Estimates, from a fitted model

Columns: ML-estimated linear thermal expansion coefficient [10⁻⁶ K⁻¹]; ML-estimated Debye characteristic temperature [kelvins]
K0.06Na2.94Sb (Pmm2) = 28.2, 250
La$_{7}$B$_{3}$ = 8.1, 190
Yb2Mo4Pt3C3 = 7.9, 290
Te$_{2}$IrO$_{8}$ = 6.6, 420
Co$_{2}$Fe = 9.2, 440
Ca3.78Y0.22Bi3 = 18.4, 180
InTi$_{3}$CN = 8.8, 560
GaMnZr$_{2}$Tb$_{2}$F$_{19}$ = 9.7, 350
Nd$_{1.7}$La$_{0.3}$Se$_{3}$ = 13.3, 240
SrAgP2 = 14.2, 300
SrBaGe (Pnma, No. 62) = 17.4, 190
Cs10H8S3 = 30.4, 130
AlInH$_{6}$ = 15.2, 360
CrO$_{6}$SbTe (P$\bar{3}$1c, No. 163) = 7.5, 420
SrCu3Ti3.73Fe0.27O12 = 9.1, 600
ZrO$_{0.2275}$N$_{0.6825}$ (Fm$\bar{3}$m, No. 225) = 8.6, 490
Nd$_{0.96}$Y$_{0.04}$Sb = 11.2, 230
Al6Zn3Te2O16 = 9.0, 460
FeTiO$_{5}$P = 6.9, 520
Nb$_{4}$HfC$_{5}$ = 7.6, 720
AlAgAs4O12 = 6.6, 390
CrGe$_{2}$ = 17.8, 470
Pt$_{2}$GaNaO$_{6}$ (C2/c, No. 15) = 9.6, 370
Ga$_{12}$Er = 18.7, 270
VMn$_{2}$H$_{6}$NO$_{8}$ = 16.2, 380
Zn$_{0.1}$Bi$_{0.9}$Te = 17.3, 150
Ga$_{1.95}$Si$_{0.05}$O$_{3}$ = 6.2, 560
Ti$_{0.65}$Bi$_{0.35}$O$_{1.91}$ = 7.3, 450
La$_{1.25}$Nd$_{0.75}$C$_{3.025}$ (I$\bar{4}$3d, No. 220) = 10.1, 350
ZrCd$_{2}$ = 14.0, 240
Mg$_{2}$V$_{2}$Se$_{7}$ = 12.2, 210
H$_{0.1}$I$_{0.9}$ = 42.2, 96